Surrogate-model predictions

formula  theory  remark  W_sep [J/m2]
Mo(100)/FeAl3Si2(100)  ML-predicted r²SCAN+rVV10  -  4.35
Ta(110)/YZn(100)  ML-predicted r²SCAN+rVV10  -  3.36
RhF3(01-12)/GaF3(01-12)  ML-predicted r²SCAN+rVV10  -  2.09
Cu3Al(100)/YbSi2(11-21)  ML-predicted r²SCAN+rVV10  -  2.33
Fe(110)/YTaO4(010)  ML-predicted r²SCAN+rVV10  this method failed a lab check: work of separation  1.12
LiTl(110)/AlTi4N3(0001)  ML-predicted r²SCAN+rVV10  -  2.56
Mg(0001) on ThO2(111)  ML-predicted r²SCAN+rVV10  this method failed a lab check: a work of adhesion's change between two substrates  0.54
LaMg3(100)/WO3(001)  ML-predicted r²SCAN+rVV10  this method failed a lab check: work of separation  3.32
Im-3m Nb(100) on Pnma BaCl2(100)  ML-predicted r²SCAN+rVV10  this method failed a lab check: work of separation  0.82
I-4 Ti3Ge(110) on P21 Te2O5(001)  ML-predicted r²SCAN+rVV10  this method failed a lab check: work of separation  3.42
P-3m1 CaO2H2(0001) on Cmce LaOS(111)  ML-predicted r²SCAN+rVV10  -  0.6
Ti6Ge5(010)/TiIr3(110)  ML-predicted r²SCAN+rVV10  -  5.53
GaP(110)/Ca2GeO4(010)  ML-predicted r²SCAN+rVV10  -  1.14
Pm-3m LiTl(100) on I-42d CdSnAs2(110)  ML-predicted r²SCAN+rVV10  this method failed a lab check: work of separation  1.24
In(101) on O-terminated PtCoO2(0001)  ML-predicted r²SCAN+rVV10  this method has passed no lab check, and failed one on pairs that react  2.79
Pnma IrSi(011) on P63/mmc Er(10-10)  ML-predicted r²SCAN+rVV10  -  4.26
Ni3B(010)/Cu3Al(021)  ML-predicted r²SCAN+rVV10  -  4.68
TaN(11-20) [P-6m2]/CsS(010)  ML-predicted r²SCAN+rVV10  this method failed a lab check: work of separation  1.32
Pm-3m Ti3AlC(100) on P63/mmc Ti3AlC2(0001)  ML-predicted r²SCAN+rVV10  -  3.91
Ti(0001)/TiO2(100) [P42/mnm]  ML-predicted r²SCAN+rVV10  this method failed a lab check: work of separation  3.63
V3B4(001)/Co2MnGa(110)  ML-predicted r²SCAN+rVV10  -  4.81
Cmcm TaB(010) on R-3m YOF(0001)  ML-predicted r²SCAN+rVV10  this method failed a lab check: work of separation  1.25
ScRh3(110)/Sb2Te(0001)  ML-predicted r²SCAN+rVV10  -  2.77
Pt(111) on Sr-terminated SrZrO3(101)  ML-predicted r²SCAN+rVV10  this method failed a lab check: a work of adhesion's change between two substrates  1.22